Surrogate-model predictions

| crystal | method | remark | ideal work of separation [J/m^2] |
|---|---|---|---|
| Cs(111) (Im-3m)/BN(0001) (P6_3/mmc) | ML-r²SCAN+rVV10 | this method failed a lab check: work of separation | 0.23 |